These calculated values have been blurred a little, so none is exact

{"compound": "3C-SiC", "system": "diffusion of Si-site Al via Si vacancies, charge state -2, unpaired electrons: 3", "method": "approximate r2SCAN meta-GGA", "remark": "The lowest form has the vacancy as far from the guest as the definition allows, so they may repel, and be kept together only by the definition; If the spin changes on the way, to 1 unpaired electrons, the barrier in r2SCAN could be as low as 3.68 eV; If the spin changes on the way, to 1 unpaired electrons, the barrier in HSE06 could be as low as 3.61 eV", "3D migration barrier [eV]": 4.06}